Machine-learning estimates for materials that may not exist

ML-DFT-r2SCAN run on La4Au3Ge (space group Pmm2) finished: product of resistivity and electron mean free path along the least favourable axis = 51 ×10⁻¹⁶ Ω m²
ML-DFT-r2SCAN run on In₂Mg₅Pd (space group I4/mmm) finished: product of resistivity and electron mean free path along the least favourable axis = 12.9 ×10⁻¹⁶ Ω m²
ML-DFT-r2SCAN run on Ba2MoGe (space group Amm2) finished: product of resistivity and electron mean free path along the least favourable axis = 160 ×10⁻¹⁶ Ω m²
ML-DFT-r2SCAN run on In₂Rh₂Zn₇ (space group Immm) finished: product of resistivity and electron mean free path along the least favourable axis = 19.5 ×10⁻¹⁶ Ω m²
ML-DFT-r2SCAN run on Os₄SnV (space group C2/m) finished: product of resistivity and electron mean free path along the least favourable axis = 26.8 ×10⁻¹⁶ Ω m²
ML-DFT-r2SCAN run on Co₆La₈PtSb₅ (space group P6̄2m) finished: product of resistivity and electron mean free path along the least favourable axis = 96 ×10⁻¹⁶ Ω m²
ML-r2SCAN+rVV10 run on AgBa₄IrZn₂ (space group P6̄m2) finished: product of resistivity and electron mean free path along the least favourable axis = 46.6 ×10⁻¹⁶ Ω m²
ML-DFT-r2SCAN run on Ag₃SbSn (space group Imma) finished: product of resistivity and electron mean free path along the least favourable axis = 21.3 ×10⁻¹⁶ Ω m²
ML-DFT-r2SCAN run on Cu₂GdHfZr₂ (space group P4mm) finished: product of resistivity and electron mean free path along the least favourable axis = 26.9 ×10⁻¹⁶ Ω m²
ML-DFT-r2SCAN run on Al₅Au₇ (space group C2/m) finished: product of resistivity and electron mean free path along the least favourable axis = 19.7 ×10⁻¹⁶ Ω m²
ML-DFT-r2SCAN run on Ba3Zr7Ir4 (space group C2/m) finished: product of resistivity and electron mean free path along the least favourable axis = 49.3 ×10⁻¹⁶ Ω m²
ML-DFT-r2SCAN run on C₃₂Mo₈Sc₃₅U₅ (space group C2) finished: product of resistivity and electron mean free path along the least favourable axis = 88 ×10⁻¹⁶ Ω m²
ML-DFT-r2SCAN run on CaLaPd₁₀Te₄ (space group C2/m) finished: product of resistivity and electron mean free path along the least favourable axis = 45.9 ×10⁻¹⁶ Ω m²
ML-DFT-r2SCAN run on Mo₃O₂Zn₄ (space group C2/m) finished: product of resistivity and electron mean free path along the least favourable axis = 72 ×10⁻¹⁶ Ω m²
ML-DFT-r2SCAN run on As₂Mn₅ (space group C2/m) finished: product of resistivity and electron mean free path along the least favourable axis = 51 ×10⁻¹⁶ Ω m²
ML-DFT-r2SCAN run on Tb2GaGe2 (space group C2221) finished: product of resistivity and electron mean free path along the least favourable axis = 33.5 ×10⁻¹⁶ Ω m²